Estimates for ideal, clean interfaces

When the AgMg (110)–B-terminated aluminium diboride-structured VB$_2$ (0001) interface is calculated with ML-r2SCAN+rVV10 (remark: this method has passed no lab check, and failed one on pairs that react), the separation work is 2.74 J/m2.
We ran ML-r2SCAN+rVV10 on the CrB (111) (Cmcm)/ScS (100) (Fm$\bar{3}$m) interface and found that its ideal work of separation (W$_{sep}$) is 1.95 J/m2.
When the KLaTe$_2$ (10$\bar{1}$4) (R$\bar{3}$m)/CsH (110) (Fm$\bar{3}$m) interface is calculated with ML-r2SCAN+rVV10, the ideal work of separation (W$_{sep}$) is 0.48 J/m2.
When Fm-3m BaF2(111) on F-43m CuI(111)B is calculated with ML-r2SCAN+rVV10, the ideal work of separation (W$_{sep}$) is 0.24 J/m2.